Machine-learning estimates, not calculations

P63/mmc Hf2S(10-12) on I4/mcm Ta2Ni(110); ML-r2SCAN+rVV10; interfacial work of separation 4.2 J m-2
orthorhombic GeSe(001) on top of rhombohedral BiAlO3(11-20); ML-r2SCAN+rVV10; interfacial work of separation 0.73 J m-2